According to ML-r2SCAN+U shifted to the HSE06 gap, Ca3O2Cl4 (space group P-1) has a predicted onset above band gap of 0.29 eV.
At the ML-r2SCAN+rVV10 shifted to the HSE06 gap level, KPaO3 (space group R-3) shows a predicted onset above band gap of 0.25 eV.